BeOTi [#8] by ML-r²SCAN => formation energy per atom -1.95 eV per atom